Rough figures, taken from calculations and perturbed at random

approximate HSE06 predicts that the (N$_\text{O}$ + Sc$_\text{Hf}$) complex in HfZrO$_{4}$ (HZO) (Pc) (an ordered alloy) has an association energy for Fermi energy at mid-gap (positive = bound) of -0.24 eV.

approximate HSE06 predicts that Sc on Si's site next to a vacancy of Si in 4H-SiC (P63mc) (remark: Sc_Si–v_Si(-2) can rearrange into a lower defect; Sc_Si–v_Si can rearrange into a lower defect; v_Si can rearrange into a lower defect) has an association energy for Sc$_\text{Si}^{-1}$ + V$_\text{Si}^{-1}$ ⇌ (Sc$_\text{Si}$-V$_\text{Si}$)$^{-2}$ (positive = bound) of -0.02 eV.

approximate HSE06 predicts that the (Li$_\text{Ga}$ + Sc$_\text{Ga}$) complex in wurtzite gallium nitride has an association energy for Fermi energy at the valence band edge (positive = bound) of 0.24 eV.

approximate HSE06 gives F on O's site next to Y on Zr's site in ZrSiO4 (I41/amd) an association energy for F$_\text{O}^{+1}$ + Y$_\text{Zr}^{0}$ ⇌ (F$_\text{O}$-Y$_\text{Zr}$)$^{+1}$ (positive = bound) of 0.05 eV.

approximate HSE06 gives C on B's site next to C on B's site in h-BN (P63/mmc) an association energy for C$_\text{B}^{0}$ + C$_\text{B}^{0}$ ⇌ (C$_\text{B}$-C$_\text{B}$)$^{0}$ (positive = bound) of 0.07 eV.

approximate HSE06 predicts that the (C$_\text{Al}$ + N$_\text{O}$) complex in sapphire (alumina) has an association energy for Fermi energy at mid-gap (positive = bound) of 3.02 eV.

approximate HSE06 gives the (Sc$_\text{Al}$ + N$_\text{i}$) complex in wurtzite aluminum nitride an association energy for neutral defects (positive = bound) of 0.39 eV.

approximate HSE06 gives the (Sr$_\text{Hf}$ + Ta$_\text{Hf}$) complex in polar orthorhombic hafnium oxide (Pca2$_{1}$) an association energy for neutral defects (positive = bound) of 3.64 eV.

approximate HSE06 gives the (C$_\text{O}$ + Cu$_\text{i}$) complex in alpha-quartz silica (P3$_{2}$21) an association energy for C$_\text{O}^{-1}$ + Cu$_\text{i}^{+1}$ ⇌ (C$_\text{O}$-Cu$_\text{i}$)$^{0}$ (positive = bound) of 2.95 eV.

approximate HSE06 predicts that the (Nb$_\text{W}$ + V$_\text{S}$) complex in 2H-tungsten disulfide (P6$_{3}$/mmc) has an association energy for neutral defects (positive = bound) of -0.16 eV.

approximate HSE06 predicts that the (N$_\text{Te}$ + V$_\text{Te}$) complex in ZnTe (zinc telluride) (F$\bar{4}$3m) (remark: N_Te–v_Te can rearrange into a lower defect; v_Te can rearrange into a lower defect) has an association energy for neutral defects (positive = bound) of 0.89 eV.

approximate HSE06 gives Sn on C's site next to interstitial H in C (Fd-3m) an association energy for Sn$_\text{C}^{0}$ + H$_\text{i}^{0}$ ⇌ (Sn$_\text{C}$-H$_\text{i}$)$^{0}$ (positive = bound) of -0.47 eV.